We used a machine-learned model to estimate what the named method would give for every value below; these are not calculations or measurements. Some random noise has been added.

ML-predicted HSE06 puts the complex binding energy (sum of the two neutral formation energies minus that of the neutral pair) for Sc2O3 with one Sb atom in place of a host O atom sitting right next to one N atom in place of a host O atom at 0.9 eV.
Within the ML-predicted r2SCAN approximation, the relaxed separation work for Au(111)/KCl(001) (rock salt structure) with Cl at a coverage of 1/2 ML between film and substrate (remark: not checked against measurements) takes the value 0.06 J/m2.
What does ML-predicted HSE06 give for the incremental interstitial binding energy of an extra Zn atom between lattice sites added to a cluster of two C substituted next to a vacancy in germanium (remark: all defects neutral)? 4.8 eV.
ML-predicted r2SCAN | In(101) on VSi-ended V3Si(001) (A15 structure) with 2.8e14 atoms/cm² of B trapped beneath the film (remark: not checked against measurements) | relaxed film-substrate work of separation | 1.79 J/m2
Result for an interface between ErAu and Si(111) containing an extra Ti atom between lattice sites (remark: an idealized interface), ML-predicted r2SCAN level, best-site segregation energy: about -0.9 eV.
For an extra B atom between lattice sites in the interfacial region of C49-TiSi2/Ge(110) (remark: an idealized interface), the ML-predicted r2SCAN interfacial dopant segregation energy is -2.87 eV.
Note on the F interstitial at an interface site in the Zr5Ge3/SiGe(110) stack (remark: an idealized interface): segregation energy (negative when the best interface site is more stable than a site inside the semiconductor) with ML-predicted r2SCAN is -0.92 eV.
The table lists the ML-predicted HSE06 binding energy (cost of moving the two defects far apart, all species neutral) for a pair of adjacent defects in SiGe comprising one Pd atom in an interstitial position and the Mn_Si substitutional defect as about 1.6 eV.
The ML-predicted HSE06 association energy (energy released on pairing, with all species neutral) for one Au atom in place of a host In atom and the vanadium-on-In substitution in adjacent positions in the In2O3 lattice is 2.03 eV.
